Estimated by a model fitted to DFT

Task: estimate the ML-predicted HSE06 result for P on Hf's site next to a vacancy of Hf in monoclinic HfO2 (remark: shallow levels aren't counted).
Answer: 0/-3 thermodynamic level below the CBM 3.95 eV